Estimated by a model fitted to DFT

- YPt2(100)/Pd7Se2(001): ML-estimated r2SCAN+rVV10 work of interfacial separation 3.73 J m-2
- YAg(110)/KO(111): ML-estimated r2SCAN+rVV10 (remark: this method failed a lab check: work of separation) work of interfacial separation 0.56 J m-2
- TiAl3(112)/LiTl(111): ML-estimated r2SCAN+rVV10 work of interfacial separation 1.47 J m-2
- NbIr(101)/NdTe(100): ML-estimated r2SCAN+rVV10 work of interfacial separation 2.25 J m-2
- MoC(11-20)/InGaP2(100) [zincblende (110)]: ML-estimated r2SCAN+rVV10 (remark: this method failed a lab check: work of separation) work of interfacial separation 2.2 J m-2
- Ca(111)–Nb-terminated Nb2AlC(0001) interface: ML-estimated r2SCAN+rVV10 (remark: this method has passed no lab check, and failed one on pairs that react) work of separation (WoS) 2.31 J m-2
- Pm-3m LuMg(111) on P63/mmc Nb2GaC(0001): ML-estimated r2SCAN+rVV10 work of interfacial separation 3.17 J m-2
- Cu3Au(111) on Nb2O5(110) (B-type pentoxide structure): ML-estimated r2SCAN+rVV10 (remark: this method failed a lab check: a work of adhesion's change between two substrates) work of separation (WoS) 0.93 J m-2
- W2C(111)/Mo3Ge(100): ML-estimated r2SCAN+rVV10 work of interfacial separation 4.81 J m-2
- Nb3Si(100)/SiTe2(10-10): ML-estimated r2SCAN+rVV10 work of interfacial separation 2.75 J m-2
- Ibam Ti6Ge5(110) on R-3c Ni3C(01-12): ML-estimated r2SCAN+rVV10 work of interfacial separation 4.27 J m-2
- Cmcm KCuO2(010) on P4/nmm NdSF(001): ML-estimated r2SCAN+rVV10 work of interfacial separation 0.24 J m-2
- Cs2O(0001)/BaAgSb(0001): ML-estimated r2SCAN+rVV10 work of interfacial separation 0.42 J m-2
- CuRhO2(10-14)/AlSb(110): ML-estimated r2SCAN+rVV10 work of interfacial separation 2.08 J m-2
- I4/mmm Pt2Si(100) on P21/c Pd7Se2(001): ML-estimated r2SCAN+rVV10 work of interfacial separation 2.78 J m-2
- ScB12(110)/Ti2GaN(10-10): ML-estimated r2SCAN+rVV10 work of interfacial separation 2.63 J m-2
- NiSi(001)/BeS(110): ML-estimated r2SCAN+rVV10 (remark: this method failed a lab check: work of separation) work of interfacial separation 1.34 J m-2
- Cr3C(001)/NiSi(001): ML-estimated r2SCAN+rVV10 work of interfacial separation 5.25 J m-2
- HoHg(100)/ZnSiO3(110): ML-estimated r2SCAN+rVV10 (remark: this method failed a lab check: work of separation) work of interfacial separation 2.59 J m-2
- PtF4(100)/CaCO3(10-14): ML-estimated r2SCAN+rVV10 work of interfacial separation 1.08 J m-2
- Ti3Al(0001)/Lu2WO6(100): ML-estimated r2SCAN+rVV10 (remark: this method failed a lab check: work of separation) work of interfacial separation 1.84 J m-2
- Pm-3m MgPd(110) on P-4m2 InGaP2(112) [zincblende (110)]: ML-estimated r2SCAN+rVV10 (remark: this method failed a lab check: work of separation) work of interfacial separation 1.68 J m-2
- Li(110)/MoP(10-11): ML-estimated r2SCAN+rVV10 work of interfacial separation 2.26 J m-2
- PdTe2(0001)/A15 W(111): ML-estimated r2SCAN+rVV10 work of interfacial separation 3.4 J m-2
- MgB2(10-11)/FeAl6(100): ML-estimated r2SCAN+rVV10 work of interfacial separation 2.28 J m-2
- Pm-3m TaIr3(100) on R-3m KLaO2(0001): ML-estimated r2SCAN+rVV10 (remark: this method failed a lab check: work of separation) work of interfacial separation 0.59 J m-2
- Cu2CdSnS4(001)/Sr2Sn(001): ML-estimated r2SCAN+rVV10 work of interfacial separation 1.23 J m-2
- ScGe(001)/Ni(100): ML-estimated r2SCAN+rVV10 work of interfacial separation 3.6 J m-2
- Pm-3m HfRu(110) on P212121 BaGeO3(001): ML-estimated r2SCAN+rVV10 (remark: this method failed a lab check: work of separation) work of interfacial separation 1.62 J m-2
- P4/nmm ZrS(001) on R-3c InF3(10-14): ML-estimated r2SCAN+rVV10 (remark: this method failed a lab check: work of separation) work of interfacial separation 1.46 J m-2
- CsAuCl3(112)/Cs2ZrCl6(110): ML-estimated r2SCAN+rVV10 work of interfacial separation 0.18 J m-2
- Zr2Ni(211)/NbAu2(10-11): ML-estimated r2SCAN+rVV10 work of interfacial separation 4.02 J m-2